lithium hexafluoroantimonate (R3̄, No. 148), Se(F)
functional: ML-HSE06
remark: further charges may be stable
transition level above valence band (0/-1): 5.94 eV

SnCa₄S₅ (C2/m, No. 12), Caᵢ
functional: ML-HSE06
remark: further charges may be stable
transition level above valence band (0/-1): 2.36 eV

dicalcium silicide (Pnma, No. 62), Li(Ca)
functional: ML-HSE06
remark: further charges may be stable
transition level above valence band (0/-1): 0.00 eV

BaSb2S4 (Cmcm), S vacancy
functional: ML-HSE06
remark: further charges may be stable
transition level above valence band (0/-1): 0.75 eV

CaAs₂O₆ (P3̄1m, No. 162), N(O)
functional: ML-HSE06
remark: further charges may be stable
transition level above valence band (0/-1): 3.14 eV

yttrium oxide (C2/m, No. 12), Zr(Y)
functional: ML-r2SCAN with HSE06 band edges
remark: further charges may be stable
transition level above valence band (0/-1): 5.22 eV

Bi₈Te₂MoCl₈O₉ (P1, No. 1), Rh(Bi)
functional: ML-DD-RSH-CAM
remark: further charges may be stable
transition level above valence band (0/-1): 1.39 eV

Al₂Ca₅P₆ (Pbam, No. 55), S(P)
functional: ML-r2SCAN with HSE06 band edges
remark: further charges may be stable
transition level above valence band (0/-1): 0.91 eV

GaScF₄ (P1̄, No. 2), S(F)
functional: ML-r2SCAN with HSE06 band edges
remark: further charges may be stable
transition level above valence band (0/-1): 1.23 eV

SrAu2(SO4)4 (C2/m), Sr on Au's site
functional: ML-r2SCAN with HSE06 band edges
remark: further charges may be stable
transition level above valence band (0/-1): 1.87 eV

RaKBP₂O₈ (Cc, No. 9), Ge(P)
functional: ML-r2SCAN with HSE06 band edges
remark: further charges may be stable
transition level above valence band (0/-1): 2.08 eV

K2SnF6 (P-3m1), K on Sn's site
functional: ML-r2SCAN with HSE06 band edges
remark: further charges may be stable
transition level above valence band (0/-1): 3.16 eV

CdKPO₄ (Pna2₁, No. 33), Oᵢ
functional: ML-r2SCAN with HSE06 band edges
remark: further charges may be stable
transition level above valence band (0/-1): 2.87 eV

LuLa₃O₆ (R3̄, No. 148), Lu(La)
functional: ML-r2SCAN with HSE06 band edges
remark: further charges may be stable
transition level above valence band (0/-1): 5.25 eV

SnCdSbP (Cc, No. 9), O(P)
functional: ML-DD-RSH-CAM
remark: further charges may be stable
transition level above valence band (0/-1): 0.32 eV

In₂ZnSe₃ (P31m, No. 157), In(Se)
functional: ML-DD-RSH-CAM
remark: further charges may be stable
transition level above valence band (0/-1): 1.37 eV